Within ML-r2SCAN meta-GGA, Y₃Zr₃Cr₃Ge₄ in P6̄ is found to have a reflectance (λ = 633 nm) of 50 %.
Y₄Ti₃₅Ag₇GeRh₃₁ in P4/mmm was studied in ML-r2SCAN meta-GGA, where its TD equals 341 K.